crystal, symmetry, functional, lowest photon energy with direct absorption coefficient α_dir ≥ 1 μm⁻¹ [eV]
Ba2Mo6O13, C2/m, ML-r2SCAN+U shifted to the HSE06 gap, 1.18
Li₆NpAg₂H₂S₈, C2/m, ML-r2SCAN shifted to the HSE06 gap, 2.06
ordered In₀.₂₅Ga₀.₇₅Te, Pm, ML-r2SCAN+rVV10 shifted to the HSE06 gap, 1.59
CaTiO₃, P1̄, ML-r2SCAN shifted to the HSE06 gap, 5.87